Estimates, from a fitted model

ML-estimated band gap [eV]:
Mg0.64Ni0.36O | 4.19
CsCo2Sb3O10 | 2.37
Be0.09Zn0.91Se | 2.85
Sb0.04GaP0.96 | 2.12
K1.96Cs0.04ZrSe2 | 1.10
Cs1.6PdCo2As2.4S12 | 1.53
Sb1.88Bi0.12O3 | 3.08
Cu0.2Ag1.8GaAlSe4 [I-4, no. 82] | 2.19
CuNdO4SeSi | 2.52
Zn0.3Cd0.7S | 2.68
Cu2Zn0.63Cd0.37SnS4 | 1.42
Zn4Ga2Se3O16 | 4.27
La2PbCoO5 [I4/mcm, no. 140] | 1.98
LiAg0.5Cu2.5Sn2O6 | 2.16
ScAgSe2 | 1.35
NCoSi [F-43m, no. 216] | 1.13
TaCu2B2H3F18 | 4.08
CsSmBr4 | 4.82
AgAs5Cd6Rb2 | 0.62
NiHgGeS4 | 1.83
Cl3Sb2Zn4 | 1.87
Pb0.97Sn0.03O2 [P42/mnm, no. 136] | 1.56
BaTlSbS3 | 2.12
Cu6PO5Br | 2.49